Machine-learning estimates, not calculations

Calculations on a pair made of the Cr interstitial and Be on the Hf site in monoclinic hafnium oxide [#14] with surrogate HSE06 (remark: shallow levels aren't counted) yield a (-2/-1) double acceptor level below the conduction band of 1.23 eV.
Calculations on a pair made of I on the N site and B on the Al site in wurtzite aluminum nitride [#186] with surrogate HSE06 (remark: shallow levels aren't counted) yield a (0/+2) transition level below the conduction band of 1.32 eV.
With estimated HSE06, we obtain for a pair made of W on the Ga site and Al on the Ga site in alpha-gallium nitride (remark: shallow levels aren't counted) a (+1/+2) double donor level below the conduction band of 1.33 eV.
Calculations on a pair made of the H interstitial and Sn on the B site in hexagonal boron nitride with ML-predicted HSE06 (remark: shallow levels aren't counted) yield a (-2/0) transition level below the conduction band of 0.36 eV.